Surrogate-model predictions

V3Sb (110) (Pm-3n) on ZnO (10-10) (P63mc); surrogate r2SCAN+rVV10 (remark: this method failed a lab check: work of separation); work of separation: 3.39 J/m^2
Ti2AlC (0001) (P63/mmc) on TiW (100) (Fd-3m) [bcc (100)]; surrogate r2SCAN+rVV10; work of separation: 3.7 J/m^2
C2/m NbAs2(001) on P4/mbm Nb3B2(110); surrogate r2SCAN+rVV10; work of separation: 3.87 J/m^2
Mo2GaC (0001) (P63/mmc) on Co2AlSi2 (0001) (P-3m1); surrogate r2SCAN+rVV10; work of separation: 4.58 J/m^2
HfMo2 (111) (Fd-3m) on TlI (010) (Cmcm); surrogate r2SCAN+rVV10 (remark: this method failed a lab check: work of separation); work of separation: 1.42 J/m^2
TiW (111) (Fd-3m) [bcc (111)] on LaCuO3 (01-12) (R-3c); surrogate r2SCAN+rVV10; work of separation: 8.18 J/m^2
GdNbO4 (110) (C2/c) on RbAlF4 (100) (P4/mbm); surrogate r2SCAN+rVV10; work of separation: 1.1 J/m^2
Ru (10-11) (P63/mmc) on Mo2C (010) (Pbcn); surrogate r2SCAN+rVV10; work of separation: 5.12 J/m^2
MoC (10-10) (P-6m2) on K2MgH4 (001) (I4/mmm); surrogate r2SCAN+rVV10 (remark: this method failed a lab check: work of separation); work of separation: 0.67 J/m^2
PdSi (111) (Pnma) on AuZn (100) (Pm-3m); surrogate r2SCAN+rVV10; work of separation: 2.42 J/m^2
Sr3SnO (100) (Pm-3m) on Co (0001) (P63/mmc); surrogate r2SCAN+rVV10; work of separation: 1.98 J/m^2
ScSi (111) (Cmcm) on YScO3 (100) (Pnma); surrogate r2SCAN+rVV10 (remark: this method failed a lab check: work of separation); work of separation: 1.53 J/m^2
Cu (001) on top of Nb-ended aluminium diboride-structured NbB2 (0001); surrogate r2SCAN+rVV10 (remark: this method has passed no lab check, and failed one on pairs that react); work of separation: 4.55 J/m^2
Yb (111) (Fm-3m) on CaZn2As2 (10-11) (P-3m1); surrogate r2SCAN+rVV10 (remark: this method failed a lab check: work of separation); work of separation: 1.15 J/m^2
Nb3Sn (111) (Pm-3n) on Ir (110) (Fm-3m); surrogate r2SCAN+rVV10; work of separation: 6.18 J/m^2
Pnma CoB(110) on Fm-3m YSe(100); surrogate r2SCAN+rVV10; work of separation: 2.53 J/m^2
Al2O3 (100) (C2/m) on ScPdSb (100) (F-43m); surrogate r2SCAN+rVV10; work of separation: 0.47 J/m^2
Mo2N (001) (I41/amd) on NaBr (100) (Fm-3m); surrogate r2SCAN+rVV10 (remark: this method failed a lab check: work of separation); work of separation: 0.61 J/m^2
PrPt2 (100) (Fd-3m) on SrNbO3 (010) (Pnma); surrogate r2SCAN+rVV10; work of separation: 2.94 J/m^2
InP (110) (F-43m) on Cu2CdSiTe4 (110) (I-42m); surrogate r2SCAN+rVV10; work of separation: 0.81 J/m^2
P63/mmc Ti2InN(0001) on Fd-3m YPt2(111); surrogate r2SCAN+rVV10; work of separation: 4.91 J/m^2
WC (11-20) (P-6m2) on SrGeTeO6 (0001) (P312); surrogate r2SCAN+rVV10 (remark: this method failed a lab check: work of separation); work of separation: 0.97 J/m^2
Zr (0001) on top of fluorite-structured CeO2 (111); surrogate r2SCAN+rVV10 (remark: this method failed a lab check: a work of adhesion's change between two substrates); work of separation: 3.42 J/m^2
Mg (0001) on top of rock salt-structured BaO (110); surrogate r2SCAN+rVV10 (remark: this method failed a lab check: a work of adhesion's change between two substrates); work of separation: 1.07 J/m^2